ML estimates for materials that may not exist

We ran ML-r²SCAN+rVV10 on ZrRh3(110) on an InN(10-10) substrate (remark: this method failed a lab check) and found that its work of separation is 2.98 J/m². We ran ML-r²SCAN+rVV10 on P21/m HfSe3(001) on R3c BiAlO3(11-20) (remark: this method failed a lab check) and found that its work of separation is 0.37 J/m². When LaRh2(110) on a CaZnF4(112) substrate is calculated with ML-r²SCAN+rVV10 (remark: this method failed a lab check), the work of separation is 1.70 J/m². We ran ML-r²SCAN+rVV10 on Cmc21 BaMgF4(010) on P21/c La2SiO5(10-1) (remark: this method failed a lab check) and found that its work of separation is 0.80 J/m². We ran ML-r²SCAN+rVV10 on Ni2In3(10-10) on a trigonal SiO2(10-10) substrate (remark: this method failed a lab check) and found that its work of separation is 2.05 J/m². When BaNiO3(10-10) on a RbF(100) substrate is calculated with ML-r²SCAN+rVV10 (remark: this method failed a lab check), the work of separation is 0.46 J/m². We ran ML-r²SCAN+rVV10 on t-HfO2(100) on an In4Sn3O12(01-1) substrate (remark: this method failed a lab check) and found that its work of separation is 2.32 J/m². When Pm-3m ZrIr3(110) on P42/mnm MgF2(100) is calculated with ML-r²SCAN+rVV10 (remark: this method failed a lab check), the work of separation is 0.81 J/m².